crystal; space group; theory; me* [mₑ]
C26H18I2B2Pd; P-1; ML-r2SCAN+rVV10; 5.8